ML-r2SCAN gives TiNb$_6$Ca in No. 38 a universal anisotropy index of 0.9.
ML-r2SCAN predicts that Ra$_6$MgNi$_2$Ir$_3$O$_{18}$ in No. 225 has a predicted least direct gap of 0.6 eV.